| Compound | Symmetry | Functional | Remark | Predicted bandgap energy [eV] |
|---|---|---|---|---|
| monoclinic potassium erbium rhodium sulfide K$_{3}$Er$_{2}$RhS$_{6}$ | No. 12 | ML-HSE06 | 4f levels left out | 2.63 |
| monoclinic gallium scandium arsenide Ga$_{7}$ScAs$_{8}$ | No. 8 | ML-GW (G0W0 from r2SCAN) | - | 1.56 |